| Compound | Method | Remark | Electron barrier [eV] |
|---|---|---|---|
| Cu$_2$Sb/ZnO(10$\bar{1}$0) | ML-r²SCAN with HSE06 band edges | this method failed a lab check | 0.08 |
| TiSe/InP(100) | ML-r²SCAN with HSE06 band edges | this method failed a lab check | 0.43 |
| ZrIr$_3$/InGaP$_2$(110) | ML-r²SCAN with HSE06 band edges | this method failed a lab check | 0.75 |
| PtCoO$_2$/GaN(10$\bar{1}$0) | ML-r²SCAN with HSE06 band edges | this method failed a lab check | 1.47 |
| Ta$_3$Au/InAlAs$_2$(110) | ML-r²SCAN with HSE06 band edges | this method failed a lab check | 0.47 |
| YIr/GaAs(110) | ML-r²SCAN with HSE06 band edges | this method failed a lab check | 0.48 |
| PtSn on BeTe(110) | ML-r²SCAN with HSE06 band edges | this method failed a lab check | 1.84 |
| Y$_5$Ge$_3$/AlN(0001) | ML-r²SCAN with HSE06 band edges | this method failed a lab check | 1.92 |
| AuGa on c-BN(001) | ML-r²SCAN with HSE06 band edges | this method failed a lab check | 3.16 |
| V2Ga5 on CdSe(000-1) | ML-r²SCAN with HSE06 band edges | this method failed a lab check | -0.02 |
| Hf/diamond(100) | ML-r²SCAN with HSE06 band edges | this method failed a lab check | 3.83 |
| ErSb/Si(110), with interfacial Ca | ML-r²SCAN with HSE06 band edges | this method failed a lab check; 4f levels left out | 0.55 |
| ZrOs/AlSb(110) | ML-r²SCAN with HSE06 band edges | this method failed a lab check | 0.84 |
| RhSn/Ga$_2$AsP(001) | ML-r²SCAN with HSE06 band edges | this method failed a lab check | 1.17 |
| HfAl$_3$/SiGe(110) | ML-r²SCAN with HSE06 band edges | this method failed a lab check | 0.57 |
| CoGa3 on ZnO(10-10) | ML-r²SCAN with HSE06 band edges | this method failed a lab check | -0.08 |
| Pd2As on Ge(111) | ML-r²SCAN with HSE06 band edges | this method failed a lab check | 0.63 |
| Rh2Ge on Si(110) | ML-r²SCAN with HSE06 band edges | this method failed a lab check | 0.62 |
| NiZn/4H-SiC(000$\bar{1}$) | ML-r²SCAN with HSE06 band edges | this method failed a lab check | 1.18 |
| NbIr$_3$/GaAs(100) | ML-r²SCAN with HSE06 band edges | this method failed a lab check | 0.58 |
| PdSb$_2$/6H-SiC(0001) | ML-r²SCAN with HSE06 band edges | this method failed a lab check | 1.22 |
| TiNi$_3$/GaN(10$\bar{1}$0) | ML-r²SCAN with HSE06 band edges | this method failed a lab check | 0.94 |
| Y$_5$Si$_3$/AlGaSb$_2$(001) | ML-r²SCAN with HSE06 band edges | this method failed a lab check | 0.22 |
| YZn12 on 3C-SiC(001) | ML-r²SCAN with HSE06 band edges | this method failed a lab check | 0.48 |